* tetragonal RhCd<sub>2</sub> (#123): ML-r²SCAN+rVV10 bulk modulus 112 GPa
* tetragonal La<sub>2</sub>SnTe (#123): ML-r²SCAN bulk modulus 53 GPa
* trigonal TiAgFe<sub>4</sub> (#156): ML-r²SCAN bulk modulus 140 GPa
* Co9Fe2NdO23 (P-1): ML-r²SCAN+U bulk modulus 120 GPa
* Zr2Au2N (P-3m1): ML-r²SCAN bulk modulus 156 GPa
* orthorhombic ScAu<sub>3</sub> (#59): ML-r²SCAN bulk modulus 135 GPa
* monoclinic MgFeCoIn (#12): ML-r²SCAN bulk modulus 86 GPa
* Ca4La2BiPd8Ru (Pm): ML-r²SCAN bulk modulus 79 GPa
* Hf3BeBN2 (R3m): ML-r²SCAN bulk modulus 232 GPa
* Mg2CdN2 (I4/mmm): ML-r²SCAN bulk modulus 106 GPa
* rhombohedral Fe<sub>2</sub>IrPdAl<sub>4</sub> (#166): ML-r²SCAN bulk modulus 162 GPa
* Ba4Cu2Sc2O9 (P63mc): ML-r²SCAN+U bulk modulus 98 GPa
* TaMoW2 (Fm-3m): ML-r²SCAN bulk modulus 282 GPa
* cubic Si<sub>13</sub>Sn<sub>3</sub> (#221): ML-r²SCAN bulk modulus 77 GPa
* tetragonal Dy<sub>3</sub>Ga<sub>2</sub> (#140): ML-r²SCAN bulk modulus 65 GPa
* triclinic SrZnCr(TaO<sub>4</sub>)<sub>2</sub> (#2): ML-r²SCAN+U bulk modulus 111 GPa